The following values are all machine-learning estimates of the named functional's results, rather than calculations or measurements. Some random noise has been added.

Estimated work of separation for wurtzite-type AlN(11-20) covered first with 7.5e14 Mg atoms per square centimetre and then with Re(0001) (remark: this method failed its lab check) (estimated r2SCAN+rVV10): 1.9 J/m2.
For Hf at an interstitial site held at a single In3V defect in Si, the trapping energy (energy released when the neutral cluster binds one more neutral interstitial) at the estimated HSE06 level of theory is 1.4 eV.
Note that the estimated HSE06 total neutral-cluster binding energy for the vacancy-centred SN2V cluster in silicon is 7.94 eV.
The interface segregation energy (referenced to the dopant inside the semiconductor, negative if the best interface site attracts it) obtained with estimated r2SCAN for one Sc atom in an interstitial position at the boundary between Ge(001) and a film of Ca5Ge3 (relaxed from COD 1525750) (remark: an idealized interface) is -1.0 eV.
Applied to the Os/Si(111) interface with Be substituting for Si (remark: an idealized interface), estimated r2SCAN gives the segregation energy (energy change on moving the dopant from inside the semiconductor to its most stable interface site) as about -2.32 eV.
With estimated HSE06, the neutral-pair binding energy (positive when the pair is more stable than its separate neutral parts) for a pair of adjacent defects in SiGe comprising Y on the Ge sublattice and Hf occupying one Ge site is 1.5 eV.
Going by estimated r2SCAN, the interfacial dopant segregation energy for the Mg_Si substitutional defect at the interface that SiGe(110) forms with Au5Sn (remark: an idealized interface) should be -1.3 eV.
In estimated HSE06, the stepwise interstitial binding energy associated with Si (Fd-3m) containing Cl at an interstitial site attached to the dopant-decorated vacancy Zn2V (remark: all defects neutral) is 5.19 eV.
Property: pair binding energy; system: Mo substituting for In and substitutional Fe on the In site in adjacent positions in the bixbyite In2O3 lattice (remark: all defects neutral); estimated HSE06 value: 0.1 eV.
For a single Pt atom replacing Si and interstitial vanadium in adjacent positions in the Si lattice, the neutral binding energy (referenced to the two isolated neutral defects, positive if pairing is favoured) at the estimated HSE06 level of theory is 2.06 eV.
The entry for one Zn atom in place of a host Si atom at the interface of Si(001) with an overlayer of ScGa2 (remark: an idealized interface) records the estimated r2SCAN segregation energy per atom (most stable interface position minus a position inside the semiconductor) as -2.2 eV.
